Estimated by a model fitted to DFT

o-HfO2 in Pca21, single H interstitial and a single As atom replacing O on neighbouring sites / ML-predicted HSE06 / binding energy for As_O(+1) + H_i(+1) → As_O–H_i(+2) 0.38 eV
3C-SiC in F-43m, B on C's site next to Ge on Si's site / surrogate HSE06 / binding energy for E_F pinned at the conduction band's bottom 0.1 eV
Hf0.5Zr0.5O2 in hafnia's polar orthorhombic form, with Hf and Zr in alternate (001) planes, As atom occupying an O site beside Al on the Hf site / ML-predicted HSE06 / binding energy for Al_Hf(-1) + As_O(-1) → Al_Hf–As_O(-2) 0.52 eV
alpha-Ge, complex formed by Al at a substitutional site and vanadium at a substitutional site / ML-estimated hybrid DFT (HSE06) / complex binding energy (Al<sub>Ge</sub><sup>-1</sup> + vanadium<sub>Ge</sub><sup>+1</sup> -> (Al<sub>Ge</sub>–vanadium<sub>Ge</sub>)<sup>0</sup>, energy released on pairing) 0.47 eV
zinc-blende GaAs in F-43m, La at a Ga site next to substitutional Ta on the Ga sublattice / ML-estimated HSE06 / binding energy of the neutral pair 0.14 eV
θ-Al2O3, substitutional C on the O site with one P atom in place of a host O atom as its nearest neighbour / ML-estimated HSE06 / binding energy (positive if they attract) (Fermi level at the valence band's top) -2.29 eV
bulk 2H-MoS2, interstitial Cl next to interstitial H / ML-predicted HSE06 / binding energy evaluated at the conduction band's bottom 0.76 eV
wurtzite GaN, Zn on Ga's site next to interstitial Cl / ML-predicted HSE06 / binding energy (positive if they attract) (Fermi level at the conduction band's bottom) -0.05 eV
β-Ga2O3, Ga atom at an interstitial site beside an O atom occupying a Ga site / ML-HSE06 / neutral-state association energy 6.46 eV
silicon, Li_i-Na_i pair / surrogate HSE06 / binding energy for Li_i(+1) + Na_i(+1) → Li_i–Na_i(+2) -0.33 eV
zinc-blende InP, nearest-neighbour pair of interstitial P and substitutional Re on the In site / ML-estimated HSE06 / binding energy (attraction positive) for Re_In(0) + P_i(0) → Re_In–P_i(0) 1.49 eV
monoclinic ZrO2 in P21/c, extra, interstitial N atom beside Mg replacing a Zr atom / estimated HSE06 / complex binding energy, Mg_Zr(-2) + N_i(+2) → Mg_Zr–N_i(0) 1.89 eV
quartz-type GeO2, B substituting for Ge next to an Y_Ge substitution / ML-estimated HSE06 / binding energy (attraction positive) for B_Ge(-1) + Y_Ge(0) → B_Ge–Y_Ge(-1) 1.27 eV
rhombohedral LaAlO3 in R-3c, beryllium in place of one aluminum atom beside boron on the aluminum site / estimated HSE06 / binding energy (positive if they attract) (between neutral defects) 0.32 eV
c-In2O3, B_In-N_O pair / ML-predicted HSE06 / pair binding energy (B_In(+1) + N_O(+4) → B_In–N_O(+5)) 1.86 eV
wurtzite AlN, single Ba atom replacing Al paired with one P atom in place of a host N atom at nearest-neighbour distance / ML-HSE06 / association energy for Ba_Al(+1) + P_N(+2) → Ba_Al–P_N(+3) 2.33 eV
zinc-blende AlAs, I on As's site next to interstitial C / ML-HSE06 / binding energy of the +1 complex 1.22 eV
low quartz (SiO2), nearest-neighbour pair of the H interstitial and the Lu_Si substitutional defect / ML-predicted HSE06 / energy released by the reaction Lu_Si(0) + H_i(+1) → Lu_Si–H_i(+1) 1.23 eV
bixbyite Y2O3, S on O's site next to Si on Y's site / ML-estimated HSE06 / Fermi-level-dependent binding energy at mid-gap 1.37 eV
InGaZnO4 in P2/m, vacancy left by a missing Zn atom immediately neighbouring As on the Ga sublattice, an ordered alloy / surrogate HSE06 / neutral-state association energy 4.8 eV
orthorhombic Si2N2O, Sn on the Si sublattice immediately neighbouring Na substituting for Si / ML-estimated HSE06 / stabilization energy of the pair in Na_Si(-2) + Sn_Si(0) → Na_Si–Sn_Si(-2) 0.39 eV
MgO in Fm-3m, Zn substituting for Mg directly beside As substituting for O / ML-predicted HSE06 / binding energy (positive if they attract) (Fermi level at the conduction band's bottom) 0.64 eV